| compound | functional | electron barrier [eV] |
|---|---|---|
| CdF2(111) with a Ga(010) overlayer | ML-r²SCAN+rVV10 with HSE06 band edges | 0.3 |
| InTaO4(010) with a Rh(001) overlayer | ML-r²SCAN+rVV10 with HSE06 band edges | 2.0 |
| Os(0001) on KMgF3(110) (cubic perovskite structure) | ML-r²SCAN+rVV10 with HSE06 band edges | 3.7 |
| Rh(001) on BaO(110) (rock salt structure) | ML-r²SCAN+rVV10 with HSE06 band edges | 1.0 |